ML estimates for possibly hypothetical materials (not simulated directly):

We ran ML-r2SCAN+rVV10 on In$_4$SiGe$_4$Te$_8$S$_6$(0 1 1) (space group P$\bar{1}$) and found that its VBM depth below vacuum is 5.53 eV. When Cu$_4$Bi$_4$O$_4$Se$_5$ (space group P2/m) is calculated with ML-r2SCAN+rVV10, the G is 28.0 GPa. We ran ML-r2SCAN+rVV10 on Rh(111) on Mo2C(110) (ζ-Fe2N structure) (remark: this method failed a lab check) and found that its interface separation energy is 4.69 J/m². We ran ML-r2SCANh on Bi$_2$CaB$_4$O$_{10}$ (space group P$\bar{1}$) and found that its predicted energy band gap is 4.79 eV. We ran ML-r2SCAN on LiPUO$_5$ (space group P$\bar{1}$) and found that its CBM effective mass is 13.1 m₀. We ran ML-r2SCAN+rVV10 on In(101) on B-ended Mo2B(001) (CuAl2 structure) (remark: this method failed a lab check) and found that its interface separation energy is 1.98 J/m². We ran ML-r2SCAN on the neutral point defect V$_\text{O}$ in Cd$_3$TeO$_5$ (space group P2$_1$) (O-rich) and found that its formation energy E$_f$ is 2.63 eV. When Mg on As's site in As3P2N5 (space group P6122) is calculated with ML-HSE06 (remark: further charges may be stable), the acceptor level (0/-) above E$_v$ is 0.69 eV.